Predictions of a model fitted to DFT for materials that may not exist (not calculations).

[ML-r2SCAN with HSE06 band edges] GaInP2 (I-42d), P on In's site, in the growth that favours it most (remark: further charges may be stable): ΔH_f (E_F = E_VBM + E_g/2) = 1.85 eV
[ML-r2SCAN+rVV10 with HSE06 band edges] In₂Te₃Se₂ (Cc, monoclinic), titanium substituting for tellurium (Ti_Te), in the growth limit that most favours this defect (remark: further charges may be stable): ΔH_f (E_F = E_VBM + E_g/2) = 2.59 eV